# Machine-learning estimates (not calculations)

- IrInGa (Pnma): ML-r²SCAN solar absorptance of an opaque sample 46.1 %
- La$_2$CuSn$_3$ (Cm, No. 8): ML-r²SCAN solar absorptance of an opaque sample 45.5 %
- Ti6Se3S2 (C2/m): ML-r²SCAN solar absorptance of an opaque sample 44.3 %
- Ta$_5$AlCo$_5$Si$_4$Pd$_3$ (Pmm2, No. 25): ML-r²SCAN solar absorptance of an opaque sample 46.6 %
- Nb2WCoSi2C (Cmmm): ML-r²SCAN solar absorptance of an opaque sample 43.9 %
- Ca4ScIn5 (P4/mmm): ML-r²SCAN solar absorptance of an opaque sample 36.6 %
- Li$_2$Ca$_6$Hf$_6$Zn$_3$Sb$_{11}$ (P3m1, No. 156): ML-r²SCAN solar absorptance of an opaque sample 58.6 %
- Eu$_3$Zr$_6$Sn$_3$Te$_3$O$_{20}$ (P31m, No. 157): ML-r2SCAN+U solar absorptance of an opaque sample 84.4 %
- Co$_6$ZnAl (P4/mmm, No. 123): ML-r²SCAN solar absorptance of an opaque sample 32.4 %
- Hf$_{27}$Sc$_2$CuSb$_6$ (Pmmm, No. 47): ML-r²SCAN solar absorptance of an opaque sample 41.7 %
- TaV$_6$Ge (Pm-3, No. 200): ML-r²SCAN solar absorptance of an opaque sample 35.3 %
- Al3Pd2AgZn3 (P-62m): ML-r²SCAN solar absorptance of an opaque sample 30.5 %
- AlV$_3$Ni (R-3m, No. 166): ML-r²SCAN solar absorptance of an opaque sample 39.4 %
- Ta$_2$InNi$_4$Ag (Cm, No. 8): ML-r²SCAN solar absorptance of an opaque sample 45.5 %
- ScNi$_5$PC$_3$ (P3m1, No. 156): ML-r²SCAN solar absorptance of an opaque sample 47.2 %
- Hf$_3$MgTa$_3$Be$_3$Ru$_8$ (P-3m1, No. 164): ML-r²SCAN solar absorptance of an opaque sample 47.1 %
- La$_4$NiPSe$_2$ (P2/m, No. 10): ML-r²SCAN solar absorptance of an opaque sample 62.1 %
- HfTi$_2$Si$_2$ (P4/mbm, No. 127): ML-r²SCAN solar absorptance of an opaque sample 47.1 %
- Ca$_2$Pd$_2$Al$_4$P (I4/mmm, No. 139): ML-r²SCAN solar absorptance of an opaque sample 45.3 %
- YIrIn$_4$ (Cmcm, No. 63): ML-r²SCAN solar absorptance of an opaque sample 38.4 %
- RhPtAl (P63/mmc): ML-r²SCAN solar absorptance of an opaque sample 38.8 %
- D03 LaMg$_3$: ML-r²SCAN solar absorptance of an opaque sample 41.8 %
- Y$_5$Rh$_2$Ag$_2$ (Cmce, No. 64): ML-r²SCAN solar absorptance of an opaque sample 41.1 %
- Y4MnAuC2Se3 (P-6m2): ML-r²SCAN solar absorptance of an opaque sample 62.8 %